# Machine-learning estimates for real and hypothetical materials

We ran ML-r²SCAN, from the Fermi surface on Sc2VNiC4 [P4/mmm] and found that its mean plasma energy ħω_p is 3.05 eV.
When amorphous As34Se11Si13Te42 is calculated with an ML model of a learned potential, the mass density is 4.65 g/cc.